* TiB on AlGaAs2(110): ML-r2SCAN with HSE06 band edges (remark: this method failed a lab check) Φ_Bn 0.71 eV
* niobium nickel arsenide Nb3Ni4As4 [Pm], (001) surface plane: ML-RPBE adsorption energy of atomic carbon at the GGA-RPBE level 2.25 eV